Rough figures, taken from calculations and perturbed at random

approximate HSE06 hybrid DFT run on wurtzite GaN (space group P63mc), vacancy of Ga next to interstitial F (remark: v_Ga–F_i can rearrange into a lower defect; F_i can rearrange into a lower defect) finished: binding energy (positive if they attract) (Fermi level at the valence band's top) = 2.73 eV
approximate HSE06 hybrid DFT run on monoclinic HfO2 (space group P21/c), La on Hf's site next to interstitial Cu finished: binding energy (positive if they attract) (between neutral defects) = 4.22 eV
approximate HSE06 hybrid DFT run on corundum (Al2O3), C atom occupying an O lattice site next to Cu in an interstitial position (remark: a level of C_O–Cu_i may be missing) finished: transition level above valence band (0/-1) = 4.69 eV
approximate HSE06 hybrid DFT run on C (space group Fd-3m), C vacancy finished: transition level above valence band (+2/+1) = 0.36 eV
approximate HSE06 hybrid DFT run on diamond cubic Si, substitutional Zn next to C in an interstitial position (remark: Zn_Si–C_i(+1) can rearrange into a lower defect; Zn_Si–C_i(+1) has rearranged away from the named sites; the host may rearrange around Zn_Si–C_i(+1); Zn_Si–C_i can rearrange into a lower defect) finished: binding energy (positive if they attract) (Zn_Si(0) + C_i(+1) → Zn_Si–C_i(+1)) = 2.33 eV
approximate HSE06 hybrid DFT run on baddeleyite (ZrO2), Cl atom occupying an O lattice site next to a Ge atom occupying a Zr lattice site finished: binding energy (positive if they attract) (Cl_O(+1) + Ge_Zr(-2) → Cl_O–Ge_Zr(-1)) = 1.08 eV
approximate HSE06 hybrid DFT run on 4H-SiC, Ga atom occupying a Si lattice site next to a P atom occupying a C lattice site finished: binding energy (positive if they attract) (between neutral defects) = 3.71 eV
approximate HSE06 hybrid DFT run on cuprite (Cu2O), oxygen divacancy finished: binding energy (positive if they attract) (between neutral defects) = -0.06 eV
approximate HSE06 hybrid DFT run on zircon-type HfSiO4, Al atom occupying a Si lattice site next to an Al atom occupying a Si lattice site finished: binding energy (positive if they attract) (Fermi level at mid-gap) = -0.33 eV
approximate HSE06 hybrid DFT run on zinc-blende InP, C atom occupying a P lattice site next to a C atom occupying a P lattice site finished: binding energy (positive if they attract) (C_P(-1) + C_P(-1) → C_P–C_P(-2)) = -0.54 eV
approximate HSE06 hybrid DFT run on WS2 (space group P63/mmc), N migration by the interstitial mechanism, bulk 2H, charge 0, unpaired electrons: 1 finished: migration barrier (within the (0 0 1) plane) = 2.63 eV
approximate HSE06 hybrid DFT run on HfZrO4 (space group Pc), N on O's site next to Si on Hf's site, an ordered alloy finished: binding energy (positive if they attract) (between neutral defects) = 0.56 eV
approximate HSE06 hybrid DFT run on wurtzite ZnO (space group No. 186), In atom occupying a Zn lattice site next to a vacancy on the O sublattice finished: binding energy (positive if they attract) (In_Zn(+1) + v_O(+2) → In_Zn–v_O(+3)) = -1.17 eV
approximate HSE06 hybrid DFT run on alpha-quartz SiO2, C atom occupying an O lattice site next to a F atom occupying an O lattice site (remark: C_O–F_O(0) has rearranged away from the named sites; C_O–F_O(-1) has rearranged away from the named sites) finished: transition level above valence band (0/-1) = 4.26 eV
approximate HSE06 hybrid DFT run on w-AlN, Ge atom occupying an Al lattice site next to a Hf atom occupying an Al lattice site finished: binding energy (positive if they attract) (Ge_Al(-1) + Hf_Al(+1) → Ge_Al–Hf_Al(0)) = 1.28 eV
approximate HSE06 hybrid DFT run on monoclinic InGaZnO4 (space group No. 10), vacancy on the Zn sublattice next to H in an interstitial position, compositionally ordered alloy (remark: the host may rearrange around v_Zn(0)) finished: binding energy (positive if they attract) (between neutral defects) = 3.38 eV
approximate HSE06 hybrid DFT run on Ga2O3 (space group C2/m), Ni migration by the interstitial mechanism, β-phase, charge +2, unpaired electrons: 2 finished: migration barrier (along [0 1 0]) = 0.06 eV